# Machine-learning estimates

When Cu3NiTh4 (space group Pmm2) is calculated with ML-r2SCAN meta-GGA, the shear modulus is 18.4 GPa.

When a (1 1 0)-oriented CuFe4Ta surface (space group F-43m) is calculated with ML-r2SCAN meta-GGA, the work function is 4.24 eV.